Approximate values from a learned model for real and hypothetical materials (not first-principles results):

When amorphous Al/Ta-doped SiO2 (7 cation % Al and 4 cation % Ta) is calculated with an ML model of a learned potential, the mass density ρ_m is 2.39 g/cm³.

We ran an ML model of a learned potential on amorphous As64Y36 oxide and found that its mass density ρ_m is 4.25 g/cm³.

We ran an ML model of a learned potential on non-crystalline Si0.49Al0.36La0.15O1.75 and found that its mass density ρ_m is 3.10 g/cm³.

When amorphous Ge48Al36Sc16 oxide is calculated with an ML model of a learned potential, the mass density ρ_m is 3.45 g/cm³.

We ran an ML model of a learned potential on amorphous Si89Nb11 oxide and found that its mass density ρ_m is 2.39 g/cm³.

We ran an ML model of a learned potential on amorphous Si49Mg47Ti4 oxide and found that its mass density ρ_m is 2.61 g/cm³.

We ran an ML model of a learned potential on amorphous Sr54As46 oxynitride with 7% N and found that its mass density ρ_m is 4.25 g/cm³.

When non-crystalline Se0.61Ge0.26Al0.07Sb0.06 is calculated with an ML model of a learned potential, the mass density ρ_m is 4.36 g/cm³.